Calculated results with some random noise added

Within approximate r2SCAN, diffusion of interstitial tin in La$_2$O$_3$ [P-3m1] (hexagonal, q = 0) is found to have a migration barrier (within the (0 0 1) plane) of 0.6 eV.